amorphous SiO$_{2}$/HfO$_{2}$ with a mixed-oxide dipole layer (50% Be, 50% U) was studied in ML-r²SCAN (remark: a learned potential made the glass; this method failed a lab check; the HfO2 is largely crystalline), where its ΔV$_{th}$ equals -0.057 V. amorphous SiO2/HfO2 with an oxide layer of 75% Sc and 25% Ac was studied in ML-r²SCAN (remark: a learned potential made the glass; this method failed a lab check; the HfO2 is largely crystalline), where its ΔV$_{th}$ equals -0.286 V. amorphous SiO$_{2}$/HfO$_{2}$ with a mixed-oxide dipole layer (50% Al, 50% Zr) was studied in ML-r²SCAN (remark: a learned potential made the glass; this method failed a lab check; the HfO2 is largely crystalline), where its ΔV$_{th}$ equals 0.038 V. amorphous SiO2/HfO2 with an oxide layer of 75% W and 25% Sm was studied in ML-r²SCAN (remark: a learned potential made the glass; this method failed a lab check; the HfO2 is largely crystalline), where its ΔV$_{th}$ equals -0.257 V. amorphous SiO$_{2}$/HfO$_{2}$ with a mixed-oxide dipole layer (75% Sn, 25% Ca) was studied in ML-r²SCAN (remark: a learned potential made the glass; this method failed a lab check; the HfO2 is largely crystalline), where its ΔV$_{th}$ equals -0.253 V. Within ML-r²SCAN, amorphous SiO$_{2}$/HfO$_{2}$ with a mixed-oxide dipole layer (75% P, 25% V) (remark: a learned potential made the glass; this method failed a lab check; the HfO2 is largely crystalline) is found to have a ΔV$_{th}$ of -0.457 V. amorphous SiO$_{2}$/HfO$_{2}$ with a mixed-oxide dipole layer (75% Ti, 25% Ag) was studied in ML-r²SCAN (remark: a learned potential made the glass; this method failed a lab check; the HfO2 is largely crystalline), where its ΔV$_{th}$ equals -0.377 V. Within ML-r²SCAN, amorphous SiO2/HfO2 with an oxide layer of 75% Li and 25% Th (remark: a learned potential made the glass; this method failed a lab check; the HfO2 is largely crystalline) is found to have a ΔV$_{th}$ of -0.838 V. Within ML-r²SCAN, amorphous SiO$_{2}$/HfO$_{2}$ with a mixed-oxide dipole layer (75% Bi, 25% Eu) (remark: a learned potential made the glass; this method failed a lab check; the HfO2 is largely crystalline) is found to have a ΔV$_{th}$ of -0.700 V. amorphous SiO$_{2}$/HfO$_{2}$ with a mixed-oxide dipole layer (50% Sn, 50% Te) was studied in ML-r²SCAN (remark: a learned potential made the glass; this method failed a lab check; the HfO2 is largely crystalline), where its ΔV$_{th}$ equals -0.415 V. a stack with Ce oxide between amorphous SiO$_{2}$ and amorphous HfO$_{2}$ at a coverage of 10.9×10¹⁴ cations/cm² was studied in ML-r²SCAN (remark: a learned potential made the glass; this method failed a lab check; the HfO2 is largely crystalline), where its ΔV$_{th}$ equals -0.486 V. amorphous SiO$_{2}$/HfO$_{2}$ with a mixed-oxide dipole layer (50% Cs, 50% Gd) was studied in ML-r²SCAN (remark: a learned potential made the glass; this method failed a lab check; the HfO2 is largely crystalline), where its ΔV$_{th}$ equals -1.185 V. Within ML-r²SCAN, the a-SiO$_{2}$/a-HfO$_{2}$ heterostructure with a ternary oxide interlayer of 50 cation% Nd and 50 cation% Sn at a cation sheet density of 3.6×10¹⁴ cm⁻² (remark: a learned potential made the glass; this method failed a lab check; the HfO2 is largely crystalline) is found to have a ΔV$_{th}$ of -0.314 V. Within ML-r²SCAN, amorphous SiO$_{2}$/HfO$_{2}$ with a mixed-oxide dipole layer (75% Ti, 25% La) (remark: a learned potential made the glass; this method failed a lab check; the HfO2 is largely crystalline) is found to have a ΔV$_{th}$ of -0.219 V. Within ML-r²SCAN, amorphous SiO$_{2}$/HfO$_{2}$ with a mixed-oxide dipole layer (50% Ta, 50% Tl) (remark: a learned potential made the glass; this method failed a lab check; the HfO2 is largely crystalline) is found to have a ΔV$_{th}$ of -0.667 V. amorphous SiO$_{2}$/HfO$_{2}$ with a mixed-oxide dipole layer (50% Lu, 50% Gd) was studied in ML-r²SCAN (remark: a learned potential made the glass; this method failed a lab check; the HfO2 is largely crystalline), where its ΔV$_{th}$ equals -0.344 V.